crystal, space group, method, "linear absorption coefficient (direct transitions, 589 nm) [per μm]"
CsCr(NH₃)₆(FO₄)₂F₂, R3̄, ML-r2SCAN+U+rVV10 shifted to the HSE06 gap, 0